Estimated by a model fitted to DFT

We ran surrogate hybrid DFT (HSE06) on Ca on Hf's site next to interstitial C in monoclinic HfO2 (space group P21/c) and found that its binding energy for EF at midgap (positive = bound) is 2.73 eV.

When the F–Be complex (F_O–Beᵢ) in monoclinic ZrO₂ (space group P2₁/c) is calculated with surrogate hybrid DFT (HSE06), the binding energy for neutral defects (positive = bound) is 0.33 eV.

When Na on Ga's site next to W on In's site in InGaZnO4 (space group P2/m) (an ordered alloy) is calculated with ML-estimated hybrid DFT (HSE06), the binding energy for Na_Ga[−1] + W_In[+3] ⇌ (Na_Ga-W_In)[+2] (positive = bound) is 1.25 eV.

When the Re–vacancy complex (Re_Ga–Va_Ga) in wurtzite GaN is calculated with ML-estimated hybrid DFT (HSE06), the binding energy for Re_Ga[+1] + Va_Ga[−2] ⇌ (Re_Ga-Va_Ga)[−1] (positive = bound) is 2.7 eV.